Output of a DFT surrogate (not first-principles results)

We ran ML-r2SCAN shifted to the HSE06 gap on Li₅Ni₃O₆ in P1 and found that its E_onset (direct absorption, α = 10/μm) is 2.16 eV.
We ran ML-r2SCAN+rVV10 shifted to the HSE06 gap on C15H13Cl4N3Cd in P-1 and found that its E_onset (direct absorption, α = 10/μm) is 4.08 eV.
We ran ML-r2SCAN shifted to the HSE06 gap on ZnV2O6 in P-3m1 and found that its E_onset (direct absorption, α = 10/μm) is 3.60 eV.
When FrCsK₂Mg₄Sb₄ in P4mm is calculated with ML-r2SCAN+rVV10 shifted to the HSE06 gap, the E_onset (direct absorption, α = 10/μm) is 2.61 eV.
When K₂SrTi₂Si₄Ge₂O₁₆ in P-3m1 is calculated with ML-r2SCAN shifted to the HSE06 gap, the E_onset (direct absorption, α = 10/μm) is 3.84 eV.
When HgCdGeS4 in I-4 is calculated with ML-r2SCAN+rVV10 shifted to the HSE06 gap, the E_onset (direct absorption, α = 10/μm) is 3.34 eV.
When Ba₂SrSc₂Si₂O₁₀ in P4mm is calculated with ML-r2SCAN shifted to the HSE06 gap, the E_onset (direct absorption, α = 10/μm) is 6.58 eV.
When Ca₃Mn₂Cu₂As₄ in P-3m1 is calculated with ML-r2SCAN shifted to the HSE06 gap, the E_onset (direct absorption, α = 10/μm) is 2.26 eV.
When LiSeF₅ in Pnma is calculated with ML-r2SCAN shifted to the HSE06 gap, the E_onset (direct absorption, α = 10/μm) is 7.46 eV.
When Hf3B7O12 in P-1 is calculated with ML-r2SCAN shifted to the HSE06 gap, the E_onset (direct absorption, α = 10/μm) is 2.07 eV.
When AgCa₂WO₆ in P1 is calculated with ML-r2SCAN shifted to the HSE06 gap, the E_onset (direct absorption, α = 10/μm) is 1.88 eV.
When LiHgSI in Pna21 is calculated with ML-r2SCAN+rVV10 shifted to the HSE06 gap, the E_onset (direct absorption, α = 10/μm) is 3.81 eV.
We ran ML-r2SCAN shifted to the HSE06 gap on BaAs₂O₆ in P6₃/mcm and found that its E_onset (direct absorption, α = 10/μm) is 6.50 eV.
We ran ML-r2SCAN+rVV10 shifted to the HSE06 gap on Rb₃Hf₂P₅O₁₈ in Cc and found that its E_onset (direct absorption, α = 10/μm) is 7.60 eV.
When C₁₀H₂I₂O₂Te₂ in Pbam is calculated with ML-r2SCAN+rVV10 shifted to the HSE06 gap, the E_onset (direct absorption, α = 10/μm) is 2.28 eV.
When KLiZrCl₆ in P-31c is calculated with ML-r2SCAN+rVV10 shifted to the HSE06 gap, the E_onset (direct absorption, α = 10/μm) is 5.15 eV.
When LiCd₂MoF₈ in P-1 is calculated with ML-r2SCAN+U shifted to the HSE06 gap, the E_onset (direct absorption, α = 10/μm) is 6.57 eV.
When C₂H₈CdCl₃N in P2₁/c is calculated with ML-r2SCAN shifted to the HSE06 gap+SOC, the E_onset (direct absorption, α = 10/μm) is 5.80 eV.
We ran ML-r2SCAN shifted to the HSE06 gap+SOC on CaN₂Br₂ in C2/m and found that its E_onset (direct absorption, α = 10/μm) is 6.64 eV.
When Rh₃BO₆ in Pnma is calculated with ML-r2SCAN+U shifted to the HSE06 gap, the E_onset (direct absorption, α = 10/μm) is 2.94 eV.
When MgH₄C₄O₆ in C2/c is calculated with ML-r2SCAN shifted to the HSE06 gap, the E_onset (direct absorption, α = 10/μm) is 6.76 eV.
When Ba2(BO3)Cl in P-3m1 is calculated with ML-r2SCAN shifted to the HSE06 gap, the E_onset (direct absorption, α = 10/μm) is 6.98 eV.
When Eu₄H₄Br₃ClO₄ in R-3m is calculated with ML-r2SCAN shifted to the HSE06 gap, the E_onset (direct absorption, α = 10/μm) is 3.56 eV.
We ran ML-r2SCAN+U shifted to the HSE06 gap on MnCr2Ti3(PO4)6 in P1 and found that its E_onset (direct absorption, α = 10/μm) is 2.38 eV.